Ga1 O9 Se3 (Cc, No. 9) / ML-r²SCAN+U shifted to the HSE06 gap / birefringence at 589 nm 0.30
F2 N2 O6 U1 (P-3m1, No. 164) / ML-r²SCAN+rVV10 shifted to the HSE06 gap / birefringence at 589 nm 0.231
Lu2 O5 Si1 (Pnnm, No. 58) / ML-r²SCAN+U shifted to the HSE06 gap / birefringence at 589 nm 0.0178
SrAlPbH (P3m1) / ML-r²SCAN shifted to the HSE06 gap + SOC / birefringence at 589 nm 0.78
C10Zn10N2O2S (Cc) / ML-r²SCAN+rVV10 shifted to the HSE06 gap / birefringence at 589 nm 0.31
LiInS2 (P-4m2) / ML-r²SCAN+rVV10 shifted to the HSE06 gap / birefringence at 589 nm 0.0176
Rb2BaThTe4 (Cmc21) / ML-r²SCAN+rVV10 shifted to the HSE06 gap / birefringence at 589 nm 0.226
TlMn2Cl5 (I4/mcm) / ML-r²SCAN shifted to the HSE06 gap + SOC / birefringence at 589 nm 0.026
F6 K1 Mg1 Tl1 (P-31c, No. 163) / ML-r²SCAN+U shifted to the HSE06 gap / birefringence at 589 nm 0.035
As2 Ga2 S2 Sr3 (R-3m, No. 166) / ML-r²SCAN+rVV10 shifted to the HSE06 gap / birefringence at 589 nm 0.28
KMo2O2Cl7 (C2/c) / ML-r²SCAN+U shifted to the HSE06 gap / birefringence at 589 nm 0.112
Ag4 Nb1 O11 Ti2 V2 (Fddd, No. 70) / ML-r²SCAN+U shifted to the HSE06 gap / birefringence at 589 nm 0.44
Cl6 Cs2 Rb1 Tl3 (C2/m, No. 12) / ML-r²SCAN+rVV10 shifted to the HSE06 gap / birefringence at 589 nm 0.0073
Cr3 O24 P6 Sn4 (P-1, No. 2) / ML-r²SCAN+U shifted to the HSE06 gap / birefringence at 589 nm 0.069
Cl18 Nb6 Tl2 V1 (R-3, No. 148) / ML-r²SCAN+U shifted to the HSE06 gap / birefringence at 589 nm 0.052
Cs7 F15 Ni4 (P21/c, No. 14) / ML-r²SCAN+U shifted to the HSE06 gap / birefringence at 589 nm 0.0039